Machine-learning estimates, not calculations

## spinel MgSc$_2$S$_4$(100)/tetragonal TlAlF$_4$(001) interface
ML-r2SCAN+rVV10 results
separation work: 0.25 J/m2

## monoclinic Ga$_2$O$_3$(100)/cubic TiNiSn(100) interface
ML-r2SCAN+rVV10 results
separation work: 0.89 J/m2

## cubic V$_3$Si(111)/hexagonal Ti$_2$GaC(0001) interface
ML-r2SCAN+rVV10 results
separation work: 3.96 J/m2

## tetragonal CoPt(001)/cubic PdCu$_3$(111) interface
ML-r2SCAN+rVV10 results
separation work: 3.59 J/m2

## monoclinic Ni$_3$Sn$_4$(001)/tetragonal Cu$_2$S(101) interface
ML-r2SCAN+rVV10 results
remark: this method failed a lab check: work of separation
separation work: 1.19 J/m2

## cubic CoAl(110)/hexagonal ZrB$_2$(10$\bar{1}$1) interface
ML-r2SCAN+rVV10 results
separation work: 3.82 J/m2

## orthorhombic RuB$_2$(100)/CaCu5-type ThIr$_5$(0001) interface
ML-r2SCAN+rVV10 results
separation work: 5.25 J/m2

## body-centered cubic K(110)/tetragonal Sn(110) interface
ML-r2SCAN+rVV10 results
separation work: 0.95 J/m2

## β-DyH$_2$(110)/orthorhombic Na$_2$PtO$_2$(010) interface
ML-r2SCAN+rVV10 results
remark: this method failed a lab check: work of separation
separation work: 1.12 J/m2

## cubic MgAu(100)/tetragonal TiAlN$_2$(110) [rock salt (100)] interface
ML-r2SCAN+rVV10 results
separation work: 1.34 J/m2

## Pm-3m VTc(111) on Pmmn Cu3Sn(021)
ML-r2SCAN+rVV10 results
separation work: 3.74 J/m2

## cubic LaRh$_2$(100)/hexagonal NdGa$_2$(10$\bar{1}$2) interface
ML-r2SCAN+rVV10 results
separation work: 3.14 J/m2

## P63mc AlN(11-20) on P-3m1 Cs2PtC2(10-10)
ML-r2SCAN+rVV10 results
separation work: 0.66 J/m2

## Pna21 BiInO3(110) on Pnma SrZrO3(101)
ML-r2SCAN+rVV10 results
separation work: 1.51 J/m2

## cubic Fe(110)/stannite-type Ag$_2$ZnSnS$_4$(103) interface
ML-r2SCAN+rVV10 results
remark: this method failed a lab check: work of separation
separation work: 2.51 J/m2

## rhombohedral Pt$_2$Te$_3$(0001)/body-centered cubic Nb(111) interface
ML-r2SCAN+rVV10 results
separation work: 1.99 J/m2